# A fitted model's guesses for real and hypothetical materials

When K2CeIn2N4 in C2/m is calculated with ML-r²SCAN+rVV10, the CB1–CB2 separation is 0.67 eV. When Ac3Ag6As4P2 in Immm is calculated with ML-r2SCAN meta-GGA, the imaginary part of the interband dielectric function at 0.75 eV is 11.0. When Zn5Sb6 in C2/m is calculated with ML-r2SCAN meta-GGA, the imaginary part of the interband dielectric function at 1.25 eV is 29.8. We ran ML-r2SCAN meta-GGA on the (101) La2TmSc9O18 surface in Cc (remark: 4f levels left out) and found that its predicted surface electronic gap is 3.65 eV.